monolayer SnSe on Y(0001) | ML-r2SCAN+rVV10 | unrelaxed separation energy per unit area 3.91 J/m^2
single-layer TiS3 in contact with Ru(10-11) | ML-r2SCAN+rVV10 | unrelaxed separation energy per unit area 4.17 J/m^2
single-layer MoSi2N4 in contact with TaN(100) | ML-r2SCAN+rVV10 | unrelaxed separation energy per unit area 0.85 J/m^2
single-layer BiOBr in contact with Tl(0001) | ML-r2SCAN+rVV10 | unrelaxed separation energy per unit area 0.34 J/m^2
monolayer Sb2Te3 on Rh(111) | ML-r2SCAN+rVV10 | unrelaxed separation energy per unit area 2.00 J/m^2
single-layer SnSe2 in contact with VN(100) | ML-r2SCAN+rVV10 | unrelaxed separation energy per unit area 0.88 J/m^2
monolayer ZrNCl on HfSiS | ML-r2SCAN+rVV10 | unrelaxed separation energy per unit area 0.24 J/m^2
monolayer MoSe2 on Pt(111) | ML-r2SCAN+rVV10 | unrelaxed separation energy per unit area 1.09 J/m^2
single-layer Bi2Te3 in contact with In(101) | ML-r2SCAN+rVV10 | unrelaxed separation energy per unit area 0.46 J/m^2
single-layer HfS2 in contact with RuAl(110) | ML-r2SCAN+rVV10 | unrelaxed separation energy per unit area 1.61 J/m^2
single-layer WS2 in contact with Ti2CCl2 | ML-r2SCAN+rVV10 | unrelaxed separation energy per unit area 0.30 J/m^2